Surrogate-model predictions

Calculations on Se on S's site next to interstitial Fe in 2H-MoS2 (P63/mmc) with ML-estimated HSE06 yield a binding energy E_b for Se_S^× + Fe_i^× -> (Se_S–Fe_i)^× (energy released on pairing) of -0.03 eV.